Estimated by a model fitted to DFT

crystal; symmetry; system; method; result
4H-SiC; P63mc; Ga on C's site next to interstitial O; ML-predicted HSE06 hybrid DFT; binding energy Eb for (Ga_{C}-O_{i})^× from Ga_{C}^× + O_{i}^× (isolated defects minus complex) 0.93 eV
zinc-blende Si0.5Ge0.5; -; Mn_{Ge}–N_{Ge} complex, long-range-ordered alloy; ML-predicted HSE06 hybrid DFT; binding energy Eb for (Mn_{Ge}-N_{Ge})^• from Mn_{Ge}^× + N_{Ge}^• (isolated defects minus complex) 0.41 eV
ferroelectric orthorhombic hafnium oxide; -; Sr_{Hf}–Ni_{i} complex; ML-predicted HSE06 hybrid DFT; binding energy Eb for (Sr_{Hf}-Ni_{i})′ from Sr_{Hf}′′ + Ni_{i}^• (isolated defects minus complex) 0.73 eV
zinc-blende cadmium telluride; -; Zr_{Cd}–V_{Cd} complex; surrogate HSE06 hybrid DFT; binding energy Eb for EF = Ev + Eg/2 (isolated defects minus complex) 1.19 eV
hexagonal boron nitride; -; Se_{N}–Be_{i} complex; estimated HSE06 hybrid DFT; binding energy Eb for neutral defects (isolated defects minus complex) 0.94 eV
ordered Hf0.5Zr0.5O2; Pc; Ba_{Hf}–Cd_{Hf} complex, long-range-ordered alloy; ML-predicted HSE06 hybrid DFT; binding energy Eb for (Ba_{Hf}-Cd_{Hf})′′ from Ba_{Hf}^× + Cd_{Hf}′′ (isolated defects minus complex) 0.93 eV
wurtzite beryllium oxide; P6_3mc; Cd_{Be}–H_{i} complex; ML-HSE06 hybrid DFT; binding energy Eb for (Cd_{Be}-H_{i})^• from Cd_{Be}^× + H_{i}^• (isolated defects minus complex) 0.26 eV
wurtzite zinc oxide; P6_3mc; Ge_{Zn}–Mg_{Zn} complex; ML-estimated HSE06 hybrid DFT; binding energy Eb for EF = Ev + Eg/2 (isolated defects minus complex) 0 eV